formula, symmetry, functional, remark, highest Γ-point phonon frequency [1/cm]
Li4As2O7, P-1, ML-r²SCAN, without LO-TO splitting, 923
CaMgSnO4, Pmc21, ML-r²SCAN, without LO-TO splitting, 693
rubidium tetrabromozincate, P2₁/c, ML-r²SCAN+rVV10, without LO-TO splitting, 227
strontium trisulfide, Aea2, ML-r²SCAN+rVV10, without LO-TO splitting, 482